Formula  Functional  Remark  Result
BiGaO3/PbHfO3 on Ba0.5Ca0.5GeO3(001)  an ML model of a dielectric-dependent hybrid + spin-orbit coupling  this method failed a lab check  VBM of BiGaO3 relative to PbHfO3 0.13 eV
SrHfxSn1−xO3 (x = 0.5)/LaScO3 interface (substrate: BaZrO3(001))  an ML model of a dielectric-dependent hybrid + spin-orbit coupling  this method failed a lab check  VBM of SrHf0.5Sn0.5O3 relative to LaScO3 -0.57 eV
β-(LuxGa1−x)2O3 (x = 0.25)/β-Al1.25In0.25Ga0.5O3 interface (substrate: β-Ga2O3(010))  an ML model of a dielectric-dependent hybrid + spin-orbit coupling  this method failed a lab check  VBM of β-Lu0.5Ga1.5O3 relative to β-Al1.25In0.25Ga0.5O3 0.27 eV
LaxBi1−xScO3 (x = 0.5)/LaxBi1−xInO3 (x = 0.5) interface (substrate: LaAl0.25Y0.75O3(001))  an ML model of a dielectric-dependent hybrid + spin-orbit coupling  this method failed a lab check  VBM of La0.5Bi0.5ScO3 relative to La0.5Bi0.5InO3 0.00 eV
BiScO3/CaZrO3 interface (substrate: KTaO3(001))  an ML model of a dielectric-dependent hybrid + spin-orbit coupling  this method failed a lab check  VBM of BiScO3 relative to CaZrO3 1.26 eV
NaNbO3/SrSnO3 interface (substrate: BaHf0.25Ti0.75O3(001))  an ML model of a dielectric-dependent hybrid + spin-orbit coupling  this method failed a lab check  VBM of NaNbO3 relative to SrSnO3 0.79 eV
BaHfxGe1−xO3 (x = 0.5)/Ca0.5Pb0.5Sn0.5Ti0.5O3 interface (substrate: CaZrO3(001))  an ML model of a dielectric-dependent hybrid + spin-orbit coupling  this method failed a lab check  VBM of BaHf0.5Ge0.5O3 relative to Ca0.5Pb0.5Sn0.5Ti0.5O3 -1.33 eV
SrGeO3/LaxY1−xLuO3 (x = 0.5) interface (substrate: SrTi0.75Ge0.25O3(001))  an ML model of a dielectric-dependent hybrid + spin-orbit coupling  this method failed a lab check  VBM of SrGeO3 relative to La0.5Y0.5LuO3 -0.57 eV
β-(InxGa1−x)2O3 (x = 0.125)/β-(AlxIn1−x)2O3 (x = 0.75) interface (substrate: β-In0.25Ga1.75O3(−201))  an ML model of a dielectric-dependent hybrid + spin-orbit coupling  this method failed a lab check  VBM of β-In0.25Ga1.75O3 relative to β-Al1.5In0.5O3 0.22 eV
LaAlxY1−xO3 (x = 0.75)/KNbO3 interface (substrate: SrZr0.5Ti0.5O3(001))  an ML model of a dielectric-dependent hybrid + spin-orbit coupling  this method failed a lab check  VBM of LaAl0.75Y0.25O3 relative to KNbO3 -0.20 eV
La0.5Bi0.5Al0.25Sc0.75O3/Ba0.5Sr0.5TiO3 on SrTiO3(001)  an ML model of a dielectric-dependent hybrid + spin-orbit coupling  this method failed a lab check  VBM of La0.5Bi0.5Al0.25Sc0.75O3 relative to Ba0.5Sr0.5TiO3 0.74 eV
β-AlGaO3/β-(AlxGa1−x)2O3 (x = 0.375) interface (substrate: β-Al0.25Ga1.75O3(−201))  an ML model of a dielectric-dependent hybrid + spin-orbit coupling  this method failed a lab check  VBM of β-AlGaO3 relative to β-Al0.75Ga1.25O3 -0.07 eV
β-(AlxIn1−x)2O3 (x = 0.75)/β-AlxIn1−xGaO3 (x = 0.5) interface (substrate: β-Al0.75Ga1.25O3(001))  an ML model of a dielectric-dependent hybrid + spin-orbit coupling  this method failed a lab check  VBM of β-Al1.5In0.5O3 relative to β-Al0.5In0.5GaO3 -0.49 eV
β-(AlxGa1−x)2O3 (x = 0.125)/β-Lu2O3 interface (substrate: β-Ga2O3(010))  an ML model of a dielectric-dependent hybrid + spin-orbit coupling  this method failed a lab check  VBM of β-Al0.25Ga1.75O3 relative to β-Lu2O3 -0.50 eV
BaSnxTi1−xO3 (x = 0.5)/BiLuO3 interface (substrate: GdScO3(001))  an ML model of a dielectric-dependent hybrid + spin-orbit coupling  this method failed a lab check  VBM of BaSn0.5Ti0.5O3 relative to BiLuO3 -1.43 eV
BaxSr1−xZrO3 (x = 0.5)/BaZrxTi1−xO3 (x = 0.5) interface (substrate: BaSnO3(001))  an ML model of a dielectric-dependent hybrid + spin-orbit coupling  this method failed a lab check  VBM of Ba0.5Sr0.5ZrO3 relative to BaZr0.5Ti0.5O3 -0.41 eV
β-Al1.5In0.5O3/β-AlIn0.5Ga0.5O3 on β-Ga2O3(−201)  an ML model of a dielectric-dependent hybrid + spin-orbit coupling  this method failed a lab check  VBM of β-Al1.5In0.5O3 relative to β-AlIn0.5Ga0.5O3 -0.29 eV
β-(AlxGa1−x)2O3 (x = 0.125)/β-Ga2O3 interface (substrate: β-Al0.5In0.5GaO3(001))  an ML model of a dielectric-dependent hybrid + spin-orbit coupling  this method failed a lab check  VBM of β-Al0.25Ga1.75O3 relative to β-Ga2O3 0.01 eV
KTaxNb1−xO3 (x = 0.25)/SrxPb1−xTiO3 (x = 0.5) interface (substrate: SrTiO3(001))  an ML model of a dielectric-dependent hybrid + spin-orbit coupling  this method failed a lab check  VBM of KTa0.25Nb0.75O3 relative to Sr0.5Pb0.5TiO3 -1.18 eV
KTaxSb1−xO3 (x = 0.5)/BiScO3 interface (substrate: AgNbO3(001))  an ML model of a dielectric-dependent hybrid + spin-orbit coupling  this method failed a lab check  VBM of KTa0.5Sb0.5O3 relative to BiScO3 -1.45 eV
β-(AlxGa1−x)2O3 (x = 0.375)/β-(AlxIn1−x)2O3 (x = 0.75) interface (substrate: β-Al0.5In0.5GaO3(010))  an ML model of a dielectric-dependent hybrid + spin-orbit coupling  this method failed a lab check  VBM of β-Al0.75Ga1.25O3 relative to β-Al1.5In0.5O3 0.30 eV
β-(AlxGa1−x)2O3 (x = 0.375)/β-Al0.25In0.25Ga1.5O3 interface (substrate: β-Al0.25Ga1.75O3(010))  an ML model of a dielectric-dependent hybrid + spin-orbit coupling  this method failed a lab check  VBM of β-Al0.75Ga1.25O3 relative to β-Al0.25In0.25Ga1.5O3 -0.01 eV
β-AlGaO3/β-AlxIn1−xGaO3 (x = 0.5) interface (substrate: β-Al0.25In0.25Ga1.5O3(−201))  an ML model of a dielectric-dependent hybrid + spin-orbit coupling  this method failed a lab check  VBM of β-AlGaO3 relative to β-Al0.5In0.5GaO3 -0.50 eV
SrSnO3/KTaO3 interface (substrate: Ba0.5Pb0.5SnO3(001))  an ML model of a dielectric-dependent hybrid + spin-orbit coupling  this method failed a lab check  VBM of SrSnO3 relative to KTaO3 -0.55 eV